A fitted model's guesses:

## Sr6CoP3N2 [P63/m, hexagonal]
ML-HSE06 results
ion-clamped dielectric constant: 7.2

## KPbB5O9 [P21/c, monoclinic]
ML-HSE06 results
ion-clamped dielectric constant: 2.7